ML-r2SCAN+rVV10 with HSE06 band edges predicts that cubic RuAl(110)/cubic Gd2O3(110) (remark: this method failed a lab check; 4f levels left out) has an electron barrier of 2.02 eV.
ML-r2SCAN+rVV10 with HSE06 band edges predicts that Pm-3m HoHg(100) on P-3m1 CaCd2Sb2(0001), fit 3 (remark: this method failed a lab check; 4f levels left out) has an electron barrier of 0.24 eV.
ML-r2SCAN+rVV10 with HSE06 band edges gives hexagonal Re(10-10)/trigonal PtS2(0001) (remark: this method failed a lab check) an electron barrier of 0.69 eV.
ML-r2SCAN+rVV10 with HSE06 band edges gives fcc Al(111)/cubic BeSe(100), lattice match 3 (remark: this method failed a lab check) an electron barrier of 1.72 eV.
ML-r2SCAN+rVV10 with HSE06 band edges predicts that anti-ThCr2Si2-type Gd2BiO2(001)/cubic CdS(110) (remark: this method failed a lab check; 4f levels left out) has an electron barrier of -0.16 eV.
ML-r2SCAN+rVV10 with HSE06 band edges predicts that cubic Fe(110)/monoclinic ZrO2(110), lattice match 2 (remark: this method failed a lab check) has an electron barrier of 1.40 eV.
ML-r2SCAN+rVV10 with HSE06 band edges predicts that orthorhombic Ni3B(010)/orthorhombic InVO4(001) (remark: this method failed a lab check) has an electron barrier of 1.28 eV.
ML-r2SCAN+rVV10 with HSE06 band edges predicts that fluorite-type NiSi2(110)/trigonal BaZnO2(10-10) (remark: this method failed a lab check) has an electron barrier of 1.40 eV.
ML-r2SCAN+rVV10 with HSE06 band edges gives fcc Au(110)/orthorhombic Zn2SnO4(010) [spinel (110)] (remark: this method failed a lab check) an electron barrier of 0.89 eV.
ML-r2SCAN+rVV10 with HSE06 band edges predicts that tetragonal Ti2N(110)/monoclinic LaNbO4(110) (remark: this method failed a lab check) has an electron barrier of 0.66 eV.
ML-r2SCAN+rVV10 with HSE06 band edges gives tetragonal TiAlN2(001) [rock salt (100)]/tetragonal BaZrN2(001) (remark: this method failed a lab check) an electron barrier of -0.18 eV.
ML-r2SCAN+rVV10 with HSE06 band edges predicts that L21 Co2FeAl(100)/defect chalcopyrite ZnAl2Te4(100) (remark: this method failed a lab check) has an electron barrier of 1.63 eV.
ML-r2SCAN+rVV10 with HSE06 band edges predicts that trigonal PtSe2(0001)/rhombohedral LaAlO3(11-20) (remark: this method failed a lab check) has an electron barrier of 2.62 eV.
ML-r2SCAN+rVV10 with HSE06 band edges predicts that cubic CoAl(110)/trigonal HfS2(0001) (remark: this method failed a lab check) has an electron barrier of 0.23 eV.
ML-r2SCAN+rVV10 with HSE06 band edges gives cubic ScAs(100)/trigonal SnSe2(0001) (remark: this method failed a lab check) an electron barrier of 0.09 eV.
ML-r2SCAN+rVV10 with HSE06 band edges gives I4/mmm MoSi2(001) on Fm-3m TbN(100) (remark: this method failed a lab check; 4f levels left out) an electron barrier of -0.24 eV.
ML-r2SCAN+rVV10 with HSE06 band edges gives trigonal NiTe2(0001)/rhombohedral Ga7Te10(01-12) (remark: this method failed a lab check) an electron barrier of 0.94 eV.
ML-r2SCAN+rVV10 with HSE06 band edges predicts that Pm-3n Mo3Si(100) on F-43m ZnS(110) (remark: this method failed a lab check) has an electron barrier of 1.30 eV.
ML-r2SCAN+rVV10 with HSE06 band edges predicts that P63/mmc Pm(0001) on Pmn21 Ag3AsS4(010) (remark: this method failed a lab check; 4f levels left out) has an electron barrier of 0.49 eV.
ML-r2SCAN+rVV10 with HSE06 band edges predicts that Heusler Co2FeGa(110)/orthorhombic SrSnO3(001), lattice match 2 (remark: this method failed a lab check) has an electron barrier of 0.04 eV.
ML-r2SCAN+rVV10 with HSE06 band edges gives I4/mmm In(101) on P21/c La2SiO5(010) (remark: this method failed a lab check) an electron barrier of 2.33 eV.
ML-r2SCAN+rVV10 with HSE06 band edges predicts that orthorhombic Mo2C(111)/zircon-type HfSiO4(101) (remark: this method failed a lab check) has an electron barrier of 3.16 eV.
ML-r2SCAN+rVV10 with HSE06 band edges gives Fd-3m LaRu2(110) on Pnma LaRhO3(100), fit 2 (remark: this method failed a lab check) an electron barrier of 0.77 eV.
ML-r2SCAN+rVV10 with HSE06 band edges predicts that tetragonal TaMoN(001)/cubic PbSe(100) (remark: this method failed a lab check) has an electron barrier of -0.74 eV.
ML-r2SCAN+rVV10 with HSE06 band edges predicts that cubic FeNi3(110)/chalcopyrite ZnSnSb2(100) (remark: this method failed a lab check) has an electron barrier of 0.37 eV.
ML-r2SCAN+rVV10 with HSE06 band edges gives Pm-3m ScAl3(111) on Fm-3m CaF2(111) (remark: this method failed a lab check) an electron barrier of 2.76 eV.
ML-r2SCAN+rVV10 with HSE06 band edges predicts that C15 ScNi2(100)/ferroelectric orthorhombic ZrO2(100) (remark: this method failed a lab check) has an electron barrier of 1.14 eV.
ML-r2SCAN+rVV10 with HSE06 band edges gives orthorhombic Cr3C2(001)/cubic Lu2O3(100) (remark: this method failed a lab check) an electron barrier of 1.92 eV.
ML-r2SCAN+rVV10 with HSE06 band edges gives tetragonal YSi2(101)/orthorhombic Sb2Se3(100) (remark: this method failed a lab check) an electron barrier of 0.30 eV.
ML-r2SCAN+rVV10 with HSE06 band edges gives tetragonal MoSi2(110)/tetragonal CuAlSe2(101) (remark: this method failed a lab check) an electron barrier of 1.23 eV.
ML-r2SCAN+rVV10 with HSE06 band edges gives Fd-3m TiW(100) [bcc (100)] on Pnnm InS(010), fit 3 (remark: this method failed a lab check) an electron barrier of 0.78 eV.
ML-r2SCAN+rVV10 with HSE06 band edges gives Fm-3m ZrN(100) on Cmce KO(110) (remark: this method failed a lab check) an electron barrier of 1.17 eV.